Estimates for ideal, clean interfaces

Crystal & Functional & Work of separation per unit area [J/m²] \\
\hline
P4/mbm Hf3Si2(100) on P63/mmc Ru(10-11) & ML-estimated r²SCAN+rVV10 & 4.76 \\